Machine-learning estimates, not calculations

tetragonal Y2BiO2(001) grown on cubic Ir(110); estimated r2SCAN+rVV10; interface separation energy 3.92 J/m^2
cubic LaMg(100) grown on tetragonal Hf3Si2(100); estimated r2SCAN+rVV10; interface separation energy 2.4 J/m^2
β′-TaRu(111) grown on hexagonal ZrNi3(10-10); estimated r2SCAN+rVV10; interface separation energy 4.63 J/m^2
Fm-3m BaS(100) on P213 RuSi(100); estimated r2SCAN+rVV10; interface separation energy 1.62 J/m^2
antiperovskite Ti3InN(110) grown on cubic YSe(100); estimated r2SCAN+rVV10; interface separation energy 2.29 J/m^2
orthorhombic Cs2P3(111) grown on trigonal BaMg2P2(10-11); estimated r2SCAN+rVV10; interface separation energy 0.36 J/m^2
cubic Laves phase HfMo2(111) grown on fcc Pd(100); estimated r2SCAN+rVV10; interface separation energy 5.5 J/m^2
Fd-3m C(111) on Pnma LaYO3(001); estimated r2SCAN+rVV10; interface separation energy 1.66 J/m^2
bcc Li(110) grown on orthorhombic SrCaSi(100); estimated r2SCAN+rVV10 (remark: this method failed a lab check: work of separation); interface separation energy 0.9 J/m^2
Cmc21 Ca3Ti2O7(100) on I-42d CaGeN2(001); estimated r2SCAN+rVV10; interface separation energy 2.02 J/m^2
hexagonal Re(10-11) grown on tetragonal TiGa3(001); estimated r2SCAN+rVV10; interface separation energy 5 J/m^2
tetragonal Ti5Te4(100) grown on monoclinic AlGa3N4(010) [wurtzite (11-20)]; estimated r2SCAN+rVV10 (remark: this method failed a lab check: work of separation); interface separation energy 0.47 J/m^2
tetragonal Pd4S(001) grown on tetragonal AlInP2(001) [zincblende (100)]; estimated r2SCAN+rVV10 (remark: this method failed a lab check: work of separation); interface separation energy 2.71 J/m^2
Ir(111) bonded to VC(110); estimated r2SCAN+rVV10 (remark: this method has passed no lab check, and failed one on pairs that react); work of interfacial separation per unit area 5.15 J/m^2
orthorhombic RuP2(001) grown on trigonal ThCu2P2(10-11); estimated r2SCAN+rVV10; interface separation energy 1.74 J/m^2
TiAl(101) bonded to LiF(001); estimated r2SCAN+rVV10 (remark: this method failed a lab check: a work of adhesion's change between two substrates); work of interfacial separation per unit area 0.36 J/m^2